# ML estimates for materials that may not exist (not first-principles results)

## a-Al2O3/largely disordered Ti3Tl interface, with 2 interfacial O atoms per nm²
ML-r2SCAN results
remark: a learned potential made the glass; this method failed a lab check
effective work function: 3.76 eV

## a-HfO2/RuNb interface
ML-r2SCAN results
remark: a learned potential made the glass; this method failed a lab check
effective work function: 3.92 eV

## a-HfO2/largely disordered Lu3Nb interface
ML-r2SCAN results
remark: a learned potential made the glass; this method failed a lab check
effective work function: 3.38 eV

## a-HfO2/In3Pb interface
ML-r2SCAN results
remark: a learned potential made the glass; this method failed a lab check
effective work function: 3.99 eV